# Properties predicted by machine learning for real and hypothetical materials

We ran ML-r2SCAN on Ir4Be3Si (I4/mmm) and found that its B<sub>0</sub> is 281 GPa. We ran ML-r2SCAN+rVV10 on non-crystalline Al<sub>0.78</sub>Na<sub>0.22</sub>O<sub>1.28</sub> (remark: a learned potential made the glass) and found that its E<sub>form</sub> is -3.06 eV/atom.